ML-r²SCAN+rVV10 predicts that monolayer MoSi2N4 on PdTe2 has a unrelaxed work of separation of 0.3 J/m².
ML-r²SCAN+rVV10 predicts that ML MoS2/Ru(0001) has a unrelaxed work of separation of 1.7 J/m².
ML-r²SCAN+rVV10 predicts that ML GaSe/TiSe2 has a unrelaxed work of separation of 0.2 J/m².
ML-r²SCAN+rVV10 gives monolayer WSSe (S side down) on Y(10-10) a unrelaxed work of separation of 2.6 J/m².
ML-r²SCAN+rVV10 predicts that monolayer SnS on Ca2N has a unrelaxed work of separation of 2.3 J/m².
ML-r²SCAN+rVV10 predicts that ML WSi2N4/VN(100) has a unrelaxed work of separation of 0.4 J/m².
ML-r²SCAN+rVV10 predicts that ML PtTe2/Ru(0001) has a unrelaxed work of separation of 1.9 J/m².
ML-r²SCAN+rVV10 predicts that monolayer GaS on TiN(110) has a unrelaxed work of separation of 1.9 J/m².